These calculated values have been blurred a little, so none is exact.

Q: What is the approximate r2SCAN (VASP, on a learned potential's structure, cutoff ev: 450, mesh ang: 32) segregation energy normalized by the number of defects for a Σ27(115) grain boundary in Cu with C in hole 1, in a 2-fold cell? A: -0.80 eV.
Within the approximate DFT-HSE06 approximation, the barrier to long-range migration in three dimensions for interstitial W diffusion in Sc2O3 (Ia-3, no. 206, bixbyite, doubly positive, unpaired electrons: 2) takes the value about 2.64 eV.
The approximate DFT-HSE06 number for the binding energy of the complex (energy released on pairing) for neutral pair from neutral constituents of a complex of a N dopant on an O site and a Si dopant on a La site in hexagonal La2O3 (P-3m1, no. 164) is about 3.30 eV.
With the approximate DFT-r2SCAN functional, the ΔE relative to the closest pair (lowest found, q = 0, d = 3.75 Å) for a complex of a F dopant on an O site and a La dopant on a Zr site in monoclinic ZrO2 (P2_1/c, no. 14) works out to about 0.30 eV.
The table lists the approximate DFT-r2SCAN bulk-to-interface segregation energy ΔE_seg (GaN bulk reference) for Cl as an interstitial at the interface of Al0.25Ga0.75N on GaN(0001) (2.85×10¹⁴ per cm²) (remark: a nearly equal site gives another shift) as about 0.0 eV.
The approximate DFT-r2SCAN functional places the E_seg,min for Cd solute in Rh at 700 K at about -0.9 eV.
